- Bi7O5Cl11 [C2], (310) surface: ML-r2SCAN specific surface energy 0.3 J m⁻²
- LuRuB2 [Pnma, orthorhombic]: ML-r2SCAN formation energy from the elements -0.7 eV/atom
- a-Zn0.6Hf0.4O1.4/4H-SiC: ML-r²SCAN with hybrid band edges (remark: a learned potential made the glass; this method failed a lab check) conduction-band offset ΔEc (Zn0.6Hf0.4O1.4 minus 4H-SiC) -0.5 eV
- La24.8Ge16.6O35.2N23.4 glass: ML-r2SCAN (remark: a learned potential made the glass) DC dielectric constant 22
- Sr(OH)Br [Pnma, orthorhombic], vacancy on the Br sublattice (VBr): ML-HSE06 (remark: further charges may be stable) transition level ε(+1/0) measured from the VBM 4.7 eV
- Mn2FeNb4Sb [Pmmn], (001) surface: ML-BEEF-vdW, on RPBE's structures OOH adsorption energy (BEEF-vdW) 2.5 eV
- Ca3Hf2Se7 [I4/mmm], (310) surface: ML-r2SCAN VBM depth below vacuum 5.3 eV
- Sr3Au2Al2O5 [I213, cubic]: ML-r2SCAN effective mass of electrons 0.7 m0
- Hg2Cd3Se5 [I-4m2]: ML-r²SCAN+rVV10 hole effective mass mp* 0.7 m0
- In-Sn-Hf-Si-O glass (cation ratio In:Sn:Hf:Si = 43:39:12:6): ML-r2SCAN (remark: a learned potential made the glass) DC dielectric constant 15
- Si0.96875Ge0.03125/AlAs0.5P0.5 on Si(001): ML-HSE06 + spin-orbit coupling (remark: this method failed a lab check) valence band offset of Si0.96875Ge0.03125 with respect to AlAs0.5P0.5 0.3 eV
- Zn2ScBi3O8 [Pccn, orthorhombic], T = 300 K: ML-r²SCAN+U monoisotopic lattice thermal conductivity 2.5 W m⁻¹ K⁻¹